Rough figures, taken from calculations and perturbed at random

| formula | space group | system | theory | remark | result |
|---|---|---|---|---|---|
| baddeleyite-type HfO2 | - | fluorine–niobium complex (F(O)–Nb(Hf)) | approximate HSE06 | - | binding energy (positive if they attract) (F_O(+1) + Nb_Hf(-1) → F_O–Nb_Hf(0)) 0.5 eV |
| monoclinic ZrO2 | P21/c | Ga on Zr's site next to Ta on Zr's site | approximate HSE06 | the host may rearrange around Ga_Zr–Ta_Zr(+2); the host may rearrange around Ga_Zr(+1) | binding energy (positive if they attract) (Ga_Zr(+1) + Ta_Zr(+1) → Ga_Zr–Ta_Zr(+2)) 0.1 eV |
| 4H-SiC | - | fluorine–scandium complex (F(C)–Sc(Si)) | approximate HSE06 | - | binding energy (positive if they attract) (F_C(+3) + Sc_Si(-1) → F_C–Sc_Si(+2)) 2.56 eV |